ML-DFT (r2SCAN) predicts that a Cr3Re/a-SiO2 gate stack (remark: a learned potential made the glass; this method failed a lab check) has a gate electrode EWF of 4.1 eV.

ML-DFT (r2SCAN) predicts that a SbSi3/a-HfSiO4 gate stack (remark: a learned potential made the glass; this method failed a lab check) has a gate electrode EWF of 4.2 eV.